Values estimated by a neural network for known or invented materials (not calculations):

InFCl2 in No. 12
functional: ML-HSE06 hybrid DFT
predicted band gap: 4.8 eV

Li2IrAgH6 in No. 164
functional: ML-HSE06 hybrid DFT
predicted band gap: 3.2 eV

MgScGaTiO6 in R3
functional: ML-HSE06 hybrid DFT
predicted band gap: 5.3 eV

Sr2CaAl4RuO11 in No. 1
functional: ML-HSE06 hybrid DFT
predicted band gap: 2.6 eV

SrAs2O6 in P-31m
functional: an ML model of an optimally tuned hybrid with spin-orbit coupling
predicted band gap: 7.0 eV

Be2Ga2Cu4Ge2Se11 in No. 82
functional: ML-G0W0 with spin-orbit coupling
predicted band gap: 1.1 eV

Cs2KBeAlP4 in No. 2
functional: ML-HSE06 hybrid DFT
predicted band gap: 2.0 eV

SrCa2AlN3 in No. 14
functional: ML-HSE06 hybrid DFT
predicted band gap: 3.2 eV

LiRbTiO3 in No. 15
functional: ML-HSE06 hybrid DFT
predicted band gap: 5.3 eV

CdScON in Pmn21
functional: ML-DD-RSH-CAM with spin-orbit coupling
predicted band gap: 2.8 eV

Li8Sb2Se in No. 71
functional: ML-HSE06 hybrid DFT
predicted band gap: 1.4 eV

LiSnN in No. 186
functional: ML-HSE06 hybrid DFT
predicted band gap: 2.1 eV

SrZrB2Te6 in No. 148
functional: ML-HSE06 hybrid DFT
predicted band gap: 1.2 eV

Ba6PaO6 in Ccce
functional: ML-HSE06 hybrid DFT
predicted band gap: 0.0 eV

RbScCl4 in No. 15
functional: ML-HSE06 hybrid DFT
predicted band gap: 5.3 eV

Ba2Na10Sr3P10 in P-3m1
functional: ML-HSEsol
predicted band gap: 1.1 eV